Estimates, from a fitted model

Columns: ML-estimated static dielectric constant; ML-estimated formation energy [eV/atom]; ML-estimated hardness [gigapascals]; ML-estimated bulk modulus B [GPa]; ML-estimated bandgap [electron volts]
Tm8Cu3O15 = 14.5, -3.21, 9.5, 151, 2.14
SrSi$_{3}$GeO$_{9}$ = 7.4, -2.97, 9.4, 127, 6.59
SrZrSnO$_{5}$ = 20.1, -3.03, 7.6, 136, 4.45
Ru$_{0.98}$As$_{0.02}$O$_{2}$ = 15.7, -1.08, 17.6, 274, 0.60
O$_{3}$SrY = 19.9, -3.31, 6.1, 113, 4.25
Ga$_{2}$Si$_{4}$Pb$_{3}$O$_{14}$ = 15.9, -2.42, 7.1, 89, 4.13
Sr$_{1.9}$Ba$_{0.1}$InNbMo$_{0.02}$O$_{6.06}$ = 26.9, -2.93, 8.0, 150, 3.50
Ir$_{0.98}$Ga$_{0.02}$As$_{2}$ = 24.3, -0.50, 11.4, 179, 1.07
CeSbTeS$_{2}$ = 35.5, -1.24, 1.57, 45.3, 0.98
B3ErO10Sr4 = 10.5, -3.25, 5.8, 81, 5.97
K$_{9}$BaNd$_{3}$IBr$_{19}$ = 7.3, -2.12, 0.50, 15.5, 4.64
La$_{2}$NiSO$_{6}$ [P2$_{1}$/c] = 14.6, -2.66, 5.8, 111, 3.39
Sm$_{2}$BeZn$_{3}$B$_{2}$Se$_{10}$ = 12.7, -1.04, 3.80, 51, 2.21
GdLuO$_{3}$ = 23.1, -3.84, 7.8, 155, 5.77
Ca2Ge3O8 = 9.7, -2.50, 9.3, 151, 4.92
KTa$_{3}$CdO$_{9}$ = 45.0, -2.80, 8.6, 134, 3.87
Ba$_{0.02}$Ca$_{1.98}$HfMoO$_{6}$ = 20.0, -3.13, 10.5, 161, 1.29
SrHf$_{0.25}$Ti$_{0.75}$O$_{3}$ = 170, -3.51, 9.8, 162, 3.29
LiGaC = 15.6, -0.14, 12.0, 109, 1.79
EuGeTeO$_{6}$ [P312] = 12.3, -2.15, 8.4, 133, 2.89
CoAlCrO$_{4}$ = 9.7, -2.52, 14.5, 204, 3.09
NiSn(OH)$_{6}$ = 8.7, -1.26, 2.32, 62, 3.92
LiNbV$_{2}$O$_{8}$ = 19.9, -2.53, 5.8, 72, 2.55
Ba$_{2}$InNb$_{0.85}$Ta$_{0.15}$Mo$_{0.02}$O$_{6.06}$ = 31.1, -2.95, 9.0, 150, 3.57